Estimates, from a fitted model

For each compound: ML-estimated bulk modulus K [gigapascals]; ML-estimated volume per atom [Å³]; ML-estimated ΔH_f [eV/atom]
Ti6InSiC4: 170 12.65 -0.87
PtBr (No. 216): 32 23.5 -0.19
Be3Te4: 47 23.2 -0.38
ScI12: 8 45.2 -0.42
SnMoO4 (Pnna): 190 11.70 -1.95
Mn2Ge: 80 13.61 -0.18
K3AlH6: 22 15.42 -0.32
Fe3In4HO11: 180 11.15 -1.76
Mg2H5.95FeF0.05 (No. 225): 76 7.36 -0.35
VBaPS5: 34 23.5 -1.21
NiC2Mo (No. 187): 270 9.59 -0.04
Ru2YbP2: 140 15.32 -1.04
Bi2Cd2Ti: 52 26.1 -0.15
Os0.4Ru0.6: 360 13.75 -0.02
Ba2MnCu4S8 (No. 65): 61 20.6 -0.99
Si0.83Sn0.17 (No. 227): 80 22.0 0.01
SmMnSe2BrO6: 51 16.28 -1.85
EuBr3: 24 30.1 -2.03
PbCu2Se3: 58 23.8 -0.24
HgPH2O3: 22 13.12 -1.36
Mn3Mg2Sb2O2: 62 16.77 -1.17
Zn0.95Ni0.05SiP2: 90 18.94 -0.41
VNiSe2: 79 16.45 -0.66
Ir0.4Ni0.6O2: 180 10.00 -0.90
Pt10CeAs4: 180 16.50 -0.49
Co2BaSi9: 110 16.01 -0.32
Nb0.83Mo0.17: 180 17.55 -0.05
Zn(SbS3)2: 31 23.0 -0.36
MoNbN (No. 229): 310 12.31 -0.83
Cu2.18Co0.82O4: 120 10.35 -0.86
Ta0.95Nb0.05N0.927: 340 10.83 -1.20
MnSr4PO (No. 107): 45 27.5 -1.30